formula; space group; theory; high-frequency dielectric constant
SrCa2O3; P-3m1; ML-DFT-r2SCAN; 3.50
strontium calcium tungsten nitride (SrCa₄WN₅); #1; ML-DFT-HSE06; 5.86